These calculated values have been blurred a little, so none is exact

When a complex of a Ca-for-Hf substitution and the Li interstitial in monoclinic HfO2 (P21/c) is calculated with approximate DFT-HSE06 (remark: the host may rearrange around Ca_Hf(0)), the Eb for neutral defects (positive means attraction) is 4.38 eV.

When a complex of a N-for-O substitution and a Si-for-Al substitution in corundum (Al2O3) is calculated with approximate DFT-HSE06, the ε(+2/+1) − Ev is 0.32 eV.

We ran approximate DFT-HSE06 on a complex of a Be-for-Al substitution and an Y-for-Al substitution in wurtzite AlN (P63mc) (remark: the host may rearrange around Be_Al–Y_Al(+1)) and found that its ε(+1/0) − Ev is 0.69 eV.

When a complex of a Nb-for-Sn substitution and an O monovacancy in rutile SnO2 is calculated with approximate DFT-HSE06, the Eb for Nb(Sn) (q = +1) + V(O) (q = +2) -> (Nb(Sn)-V(O)) (q = +3) (positive means attraction) is -1.05 eV.

When interstitial S (S(i)) diffusion in ordered ferroelectric HfZrO4 (doubly negative) is calculated with approximate DFT-r2SCAN (remark: In r2SCAN a form with the displaced host atom further from the guest, or the host further rearranged, lies up to 0.2 eV below the lowest compact form), the migration barrier within the (0 1 0) plane is 1.18 eV.